tantalum titanium bismuth oxide glass (Ti/(Ta+Ti+Bi) = 0.28, Bi/(Ta+Ti+Bi) = 0.26) | ML-r²SCAN+rVV10 (remark: a learned potential made the glass) | Young's modulus E 84 GPa
non-crystalline Lu-C (39 at.% C, balance Lu, ρ = 2.660 g/cm³) | ML-r²SCAN+rVV10 (remark: a learned potential made the glass) | Young's modulus E 117 GPa